film of silicon(110) on AlGaAs2(100) [zincblende (110)]; ML-r²SCAN+rVV10 (remark: this method failed a lab check); work of separation 2.55 J/m²
film of platinum diphosphide (100) on SiC2N4(100); ML-r²SCAN+rVV10 (remark: this method failed a lab check); work of separation 1.15 J/m²
film of ZrRu(110) on lanthanum copper oxyselenide (102); ML-r²SCAN+rVV10 (remark: this method failed a lab check); work of separation 1.99 J/m²
film of yttrium scandate (100) on thorium oxytelluride (001); ML-r²SCAN+rVV10 (remark: this method failed a lab check); work of separation 0.39 J/m²
film of Sr2PdO3(001) on ScPtSb(110); ML-r²SCAN+rVV10 (remark: this method failed a lab check); work of separation 1.06 J/m²
film of beryllium oxide (10-10) on lutetium pyrosilicate (110); ML-r²SCAN+rVV10 (remark: this method failed a lab check); work of separation 1.26 J/m²
film of potassium hexafluorosilicate (111) on bismuth(01-12); ML-r²SCAN+rVV10 (remark: this method failed a lab check); work of separation 0.21 J/m²
Fd-3m ZnGa2O4(100) on Pm-3m HfIr3(111); ML-r²SCAN+rVV10 (remark: this method failed a lab check); work of separation 3.11 J/m²